Properties predicted by machine learning.

We ran ML-r²SCAN+rVV10 on C12H11ClN2O (P21, monoclinic) and found that its net magnetization is 0.00 μB per atom.
We ran ML-r2SCAN on Mo6ZnSi (Pm-3, cubic) and found that its incompressibility K is 254 GPa.
We ran ML-r2SCAN on TaSb5Rh2 (P-4m2, tetragonal) and found that its reflectance at a wavelength of 633 nm is 55 %.
We ran ML-r2SCAN on CaYAs4 (I-4m2) and found that its density is 5.2 g/cm3.
We ran ML-HSE06 on Co3O2F4 (P42/mnm, tetragonal) and found that its optical anisotropy Δn is 0.27.
We ran ML-r2SCAN on Tm3Zn10GaIrRh (F-43m, cubic) and found that its unscreened free-carrier plasma energy ħω_p is 2.0 eV.
When Rb2KAsCl6 (Fm-3m) is calculated with ML-r²SCAN+rVV10, the m_dh* is 10 m_e.
When BaMg3Ir (Pm-3m, cubic) is calculated with ML-r2SCAN, the interband imaginary permittivity ε″ at 0.5 eV is 10.